These calculated values have been blurred a little, so none is exact

Crystal; System; Theory; E_bind (isolated defects minus complex) for (F_O–Zr_Hf)^{0} formed from F_O^{0} + Zr_Hf^{0} [eV]
baddeleyite-type HfO2; O-site F next to Hf-site Zr (FO–ZrHf); approximate DFT-HSE06; 0.6